According to ML-r²SCAN+U and HSE06, lithium iron fluorosulphate (P-1, triclinic) has an εs of 6.8.
At the ML-r²SCAN+U and HSE06 level, LiPuF4 (I41/a) shows an εs of 9.5.
According to ML-r2SCAN, NaSrBO3 (P21/c) has an εs of 8.5.
At the ML-r2SCAN level, GdIn12Bi3O24 (C2, monoclinic) shows an εs of 19.0.